Estimates for ideal, clean interfaces

When cubic TiN(100) deposited on hexagonal Pd₂Si(10-10) is calculated with ML-predicted r²SCAN+rVV10, the work per unit area to separate the interface into two free surfaces is 1.95 J/m².
We ran ML-predicted r²SCAN+rVV10 on Fm-3m KI(100) on I41/a SrMoO4(001) and found that its work per unit area to separate the interface into two free surfaces is 0.26 J/m².
We ran ML-predicted r²SCAN+rVV10 on C2/m Ti8Se3(001) on P63/mmc NiSb(0001) and found that its work per unit area to separate the interface into two free surfaces is 3.35 J/m².
We ran ML-predicted r²SCAN+rVV10 on cubic ZrIr₃(110) deposited on cubic MgAl₂O₄(100) (remark: this method failed a lab check: work of separation) and found that its work per unit area to separate the interface into two free surfaces is 2.58 J/m².
When cubic Bi₂Ir₂O₇(100) deposited on triclinic HfZrO₄(001) [baddeleyite (001)] is calculated with ML-predicted r²SCAN+rVV10 (remark: this method failed a lab check: work of separation), the work per unit area to separate the interface into two free surfaces is 1.15 J/m².
We ran ML-predicted r²SCAN+rVV10 on Fm-3m GeTe(100) on I-42d CdSnAs2(100) and found that its work per unit area to separate the interface into two free surfaces is 0.51 J/m².
We ran ML-predicted r²SCAN+rVV10 on orthorhombic Ru₂Si(010) deposited on cubic Ca₂Nb₂O₇(110) (remark: this method failed a lab check: work of separation) and found that its work per unit area to separate the interface into two free surfaces is 1.01 J/m².
We ran ML-predicted r²SCAN+rVV10 on hexagonal TaB₂(0001) deposited on tetragonal Ca₄P₂O(001) (remark: this method failed a lab check: work of separation) and found that its work per unit area to separate the interface into two free surfaces is 1.44 J/m².